Estimates from a network trained on simulations for possibly hypothetical materials.

Calculations on the (210) surface of TiW2Tc (F-43m) with ML-DFT-r2SCAN yield a WF of 4.1 eV.

With ML-HSE06+SOC, we obtain for the ZnxCd1−xSe (x = 0.0625)/AlxGa1−xSb (x = 0.5625) heterojunction grown on InP(001) (remark: this method failed a lab check) a hole barrier from Zn0.0625Cd0.9375Se into Al0.5625Ga0.4375Sb of -1.4 eV.

With ML-DFT-HSE06, we obtain for the (001) HgTaO3 surface (P-4c2, No. 116) (from the bulk band edges) an ionization potential of 7.0 eV.

Calculations on aluminum hafnium oxynitride glass (Al0.69Hf0.31O1.396N0.173) with ML-r2SCAN with HSE06's shift (remark: a learned potential made the glass; this method failed a lab check) yield an estimated Tauc optical gap of 4.9 eV.

With ML-r2SCAN+rVV10, we obtain for Fe2B (101) (I4/mcm)/InSb (111)A (F-43m) (remark: this method failed a lab check) an interfacial work of separation of 2.0 J m⁻².

Calculations on a neutral yttrium vacancy in Ca5YSe6 (C2/m, No. 12) (Y-rich conditions) with ML-r2SCAN+rVV10 yield a formation energy of 2.0 eV.

With ML-HSE06+SOC, we obtain for In0.1875Al0.375Ga0.4375N/AlN on AlN(0001) (remark: this method failed a lab check) an electron barrier from In0.1875Al0.375Ga0.4375N into AlN of 1.6 eV.

With ML-DFT-r2SCAN, we obtain for the Ti host with Cl solute at T = 750 K a grain boundary segregation free energy of -0.4 eV.